Calculated results with some random noise added

Crystal, Space group, System, Theory, Remark, Result
m-zirconia, -, Ga-Hf pair (GaZr–HfZr), approximate HSE06, the host may rearrange around Ga_Zr–Hf_Zr(+1), trap level E_t − E_v (+/0) 0.45 eV
α-Al2O3, R-3c, Ca on Al's site next to N on O's site, approximate HSE06, Ca_Al–N_O(+4) can rearrange into a lower defect; Ca_Al–N_O(+4) may not be converged; the host may rearrange around Ca_Al–N_O(+2); the host may rearrange around Ca_Al–N_O(+4), trap level E_t − E_v (4+/2+) 0.14 eV
4H-silicon carbide, -, Ti-vacancy pair (TiSi–VSi), approximate HSE06, Ti_Si–v_Si(+1) can rearrange into a lower defect; Ti_Si–v_Si(0) can rearrange into a lower defect; Ti_Si–v_Si can rearrange into a lower defect, trap level E_t − E_v (+/0) -0.37 eV
monoclinic gallium oxide, -, Zr-O pair (Zr_Ga–O_i), approximate HSE06, -, trap level E_t − E_v (2+/+) 0.67 eV
hexagonal boron nitride, -, Mg-Mg pair (MgB–MgB), approximate HSE06, the host may rearrange around Mg_B–Mg_B(+1); Mg_B–Mg_B can rearrange into a lower defect, trap level E_t − E_v (+/0) 1.13 eV
ordered Hf0.5Zr0.5O2, "Pc, No. 7", "Mg-Sr pair (MgHf–SrHf), long-range-ordered alloy", approximate HSE06, the host may rearrange around Mg_Hf–Sr_Hf(+2); the host may rearrange around Mg_Hf–Sr_Hf(+1), trap level E_t − E_v (2+/+) 0.52 eV
β-Si3N4, P63/m, O on N's site next to a vacancy of N, approximate HSE06, -, trap level E_t − E_v (0/-) 3.96 eV
diamond cubic silicon, -, Au-H pair (Au_Si–H_i), approximate HSE06, -, trap level E_t − E_v (-/2-) 1.36 eV
hafnium oxide, "Pca21, No. 29", La-La pair (LaHf–LaHf), approximate HSE06, the host may rearrange around La_Hf–La_Hf(+1), trap level E_t − E_v (+/0) 0.95 eV
HfSiO4, I41/amd, B on Si's site next to Y on Hf's site, approximate HSE06, -, trap level E_t − E_v (0/-) 1.82 eV
anatase titanium dioxide, "I41/amd, No. 141", Mg incorporated on the Ti sublattice (MgTi), approximate HSE06, the host may rearrange around Mg_Ti(+2); the host may rearrange around Mg_Ti(+1), trap level E_t − E_v (2+/+) 0.36 eV
wurtzite aluminum nitride, -, Si-vacancy pair (SiAl–VN), approximate HSE06, -, trap level E_t − E_v (0/-) 4.77 eV
cubic scandium oxide, "Ia-3, No. 206", Si-H pair (Si_Sc–H_i), approximate HSE06, -, trap level E_t − E_v (2+/0) 3.72 eV
hexagonal lanthanum oxide, "P-3m1, No. 164", Sr-H pair (Sr_La–H_i), approximate HSE06, -, trap level E_t − E_v (0/2-) 3.54 eV
sphalerite zinc selenide, -, H-H pair (H_i–H_i), approximate HSE06, -, trap level E_t − E_v (2+/0) 0.19 eV
α-quartz germanium dioxide, -, Al incorporated on the Ge sublattice (AlGe), approximate HSE06, -, trap level E_t − E_v (+/0) 0.52 eV